Values estimated by a neural network for known or invented materials (not calculations)

[ML-r2SCAN+rVV10 with HSE06 band edges] In(001)/ML WSe2 (remark: this method failed a lab check): Schottky barrier Φn = 0.67 eV
[ML-r2SCAN meta-GGA] Zr5Si3/GaN(10-10) stack: areal energy density of the interface = 0.70 J m-2